Machine-learning estimates, not calculations

The Cl_O substitutional defect paired with substitutional Li on the Al site at nearest-neighbour distance in α-Al2O3 was studied in estimated HSE06 (remark: shallow levels aren't counted), where its +2/+1 ionization level above the VBM equals 0.52 eV.
The first-neighbour pair formed by In at a site normally held by Mg and the Cl interstitial in rock-salt MgO was studied in estimated HSE06 (remark: shallow levels aren't counted), where its transition level above valence band (+2/+1) equals 2.66 eV.